Machine-learning estimates, not calculations

Cmcm BaPd(010) on Pm-3n V3Sb(100) | ML-estimated r²SCAN+rVV10 | work of separation: 1.5 J/m²
Y$_{2}$BiO$_{2}$(101) covered by HfRu(100) | ML-estimated r²SCAN+rVV10 | work of separation: 2.2 J/m²
Ba$_{2}$OTe(001) covered by Sc$_{4}$C$_{3}$(100) | ML-estimated r²SCAN+rVV10 | work of separation: 0.8 J/m²
CaBr$_{2}$(010) covered by TbZn(110) | ML-estimated r²SCAN+rVV10 (remark: this method failed a lab check: work of separation) | work of separation: 0.7 J/m²
Fd-3m LaPt2(111) on Pm-3m VIr3(111) | ML-estimated r²SCAN+rVV10 | work of separation: 3.8 J/m²
BaAg$_{5}$(10$\bar{1}$0) covered by Fe(110) | ML-estimated r²SCAN+rVV10 | work of separation: 2.4 J/m²
LaSe(100) covered by Nb$_{5}$Se$_{4}$(110) | ML-estimated r²SCAN+rVV10 | work of separation: 1 J/m²
Im-3m Mo(100) on Pca21 HfO2(110) | ML-estimated r²SCAN+rVV10 (remark: this method failed a lab check: work of separation) | work of separation: 2.3 J/m²
Fm-3m NbN(100) on Fm-3m PaN(100) | ML-estimated r²SCAN+rVV10 | work of separation: 2.1 J/m²
HfS$_{3}$(001) covered by YB$_{6}$(110) | ML-estimated r²SCAN+rVV10 (remark: this method failed a lab check: work of separation) | work of separation: 1.1 J/m²
trigonal La$_{2}$O$_{3}$(01$\bar{1}$1) covered by BeTe(111)A | ML-estimated r²SCAN+rVV10 | work of separation: 1.2 J/m²
La$_{2}$GeI$_{2}$(0001) covered by Ti(0001) | ML-estimated r²SCAN+rVV10 (remark: this method failed a lab check: work of separation) | work of separation: 0.7 J/m²
Ge$_{2}$ON$_{2}$(110) covered by Bi$_{2}$Te$_{3}$(0001) | ML-estimated r²SCAN+rVV10 | work of separation: 0.4 J/m²
SrMg(111) covered by ZrTe$_{2}$(0001) | ML-estimated r²SCAN+rVV10 | work of separation: 1.2 J/m²
hexagonal NbN(10$\bar{1}$1) covered by IrGe$_{4}$(10$\bar{1}$0) | ML-estimated r²SCAN+rVV10 | work of separation: 3.3 J/m²
Ni(111) covered by HoHg(110) | ML-estimated r²SCAN+rVV10 | work of separation: 3.1 J/m²
P4/mcc NbTe4(100) on P-421m BaS3(001) | ML-estimated r²SCAN+rVV10 (remark: this method failed a lab check: work of separation) | work of separation: 0.3 J/m²
Fm-3m Co(111) on Pmc21 AlGaN2(110) [wurtzite (10-10)] | ML-estimated r²SCAN+rVV10 (remark: this method failed a lab check: work of separation) | work of separation: 2.3 J/m²
YPt$_{3}$(100) covered by RuB$_{2}$(001) | ML-estimated r²SCAN+rVV10 | work of separation: 4.6 J/m²
Fm-3m Co2FeAl(111) on Pm-3m LiTl(100) | ML-estimated r²SCAN+rVV10 | work of separation: 2.4 J/m²
ThCu$_{2}$P$_{2}$(0001) covered by trigonal La$_{2}$O$_{3}$(01$\bar{1}$1) | ML-estimated r²SCAN+rVV10 | work of separation: 1 J/m²
Ir$_{3}$Si(101) covered by Zr(10$\bar{1}$0) | ML-estimated r²SCAN+rVV10 | work of separation: 5.5 J/m²
KLuS$_{2}$(10$\bar{1}$1) covered by Ag$_{3}$Sn(001) | ML-estimated r²SCAN+rVV10 (remark: this method failed a lab check: work of separation) | work of separation: 0.5 J/m²
Bi$_{4}$Se$_{3}$(0001) covered by YbHg(110) | ML-estimated r²SCAN+rVV10 | work of separation: 1.2 J/m²
P4/nmm LiOH (001) with a Fm3̄m K₂PtCl₆ (100) overlayer | ML-estimated r²SCAN+rVV10 | work of separation: 0.2 J/m²
NdOCl(001) covered by RuP$_{2}$(101) | ML-estimated r²SCAN+rVV10 | work of separation: 0.6 J/m²
BaO$_{2}$(001) covered by MgS(100) | ML-estimated r²SCAN+rVV10 | work of separation: 1 J/m²
cubic GeTe(100) covered by Co$_{2}$Al$_{9}$(001) | ML-estimated r²SCAN+rVV10 (remark: this method failed a lab check: work of separation) | work of separation: 1.5 J/m²
GdAlO$_{3}$(001) covered by K$_{2}$S(110) | ML-estimated r²SCAN+rVV10 | work of separation: 0.8 J/m²
Pm-3m LaCd(111) on P-3m1 Hf2N2S(0001) | ML-estimated r²SCAN+rVV10 (remark: this method failed a lab check: work of separation) | work of separation: 1.6 J/m²
TaS$_{2}$(0001) covered by Ta$_{3}$Al$_{2}$C(100) | ML-estimated r²SCAN+rVV10 | work of separation: 1.9 J/m²
LiBr(100) covered by ZnGa$_{2}$O$_{4}$(110) | ML-estimated r²SCAN+rVV10 | work of separation: 0.8 J/m²